## amorphous K40Si40B20 oxide
ML-r²SCAN+rVV10 results
remark: a learned potential made the glass
material density: 2.23 g/cm³

## Cd/GaN(0001) interface
ML-r²SCAN with HSE06 band edges results
remark: this method failed a lab check
n-type Schottky barrier: 0.72 eV

## amorphous (SiO₂)₀.₉₃(Y₂O₃)₀.₀₇
ML-r2SCAN results
remark: a learned potential made the glass
formation energy: -3.01 eV/atom

## 1L SnO/PdBi₂
ML-r²SCAN+rVV10 results
work per unit area to rigidly separate the interface: 0.25 J/m2

## Fe₆O₁₂W (space group P1)
ML-r2SCAN results
mean κ_lat at 300 K with no phonon–isotope scattering (r2SCAN phonon BTE): 4.0 W/mK

## I4/mmm WSi2(110) on I4/mcm Ba3SiO5(001), fit 3
ML-r²SCAN+rVV10 results
remark: this method failed a lab check
work per unit area to separate the interface into two free surfaces: 1.09 J/m2

## melilite-type Be₂GeO₇Y₂
ML-HSE06 results
clamped-ion dielectric permittivity ε(∞): 3.37

## Ca₄CdIn₄RuSn₃ (space group P1)
ML-r2SCAN results
electron-phonon resistivity at 300 K: 65 micro-ohm cm

## GaP0.375Sb0.625/ZnSe0.75Te0.25 on InP(001)
ML-HSE06 with spin–orbit coupling results
remark: this method failed a lab check
valence band offset of the first layer with respect to the second layer: 0.90 eV

## Cu₁₃Ni₃(100) surface (space group Im3̄m)
ML-r2SCAN results
electron work function: 4.56 eV

## Cd₇CuGa₃P₁₂Te₂ (space group P2₁/c), antisite Ga on the Cu sublattice (Ga_{Cu}), at the chemical potential limit most favorable to the defect
ML-r²SCAN+rVV10 with HSE06 band edges results
remark: further charges may be stable
defect formation enthalpy with the Fermi energy at midgap: 1.19 eV

## CrF₃O (space group P4₁)
ML-HSE06 results
estimated band gap E_g: 3.71 eV